# Properties predicted by machine learning (not calculations)

With ML-r2SCAN+rVV10, we obtain for C14H16N4S2Mo (No. 2) a valence band DOS mass of 7.9 m0. Calculations on B8 Fe1 H24 Se10 Sn4 Zn2 (No. 82) with ML-r2SCAN+rVV10 yield a valence band DOS mass of 6.5 m0. Calculations on C17H16O3 (P21) with ML-r2SCAN+rVV10 yield a valence band DOS mass of 9.3 m0. With ML-r2SCAN, we obtain for F18 Ga2 Hg1 Li2 Mg3 Pb1 (No. 2) a valence band DOS mass of 14.2 m0. With ML-r2SCAN+U, we obtain for Ag1 F4 Pb1 (No. 14) a valence band DOS mass of 4.3 m0. With ML-r2SCAN+rVV10, we obtain for Fr(NH3)2NH2 (C2221) a valence band DOS mass of 8.3 m0. Calculations on Cl5 Cs1 Hg6 Se4 (No. 87) with ML-r2SCAN+rVV10 yield a valence band DOS mass of 6.1 m0. With ML-r2SCAN+rVV10, we obtain for AlInMo2S5O2 (Pna21) a valence band DOS mass of 4.7 m0. Calculations on Mg2 Nb1 O6 Zn1 (No. 1) with ML-r2SCAN+U yield a valence band DOS mass of 5.9 m0. With ML-r2SCAN, we obtain for Cs3 Ir2 K7 O17 Ru2 (No. 164) a valence band DOS mass of 14.0 m0. With ML-r2SCAN+rVV10, we obtain for BC8H16O4I (No. 5) a valence band DOS mass of 9.2 m0. With ML-r2SCAN+rVV10, we obtain for Fr1 La1 S1 Se1 (No. 160) a valence band DOS mass of 3.22 m0.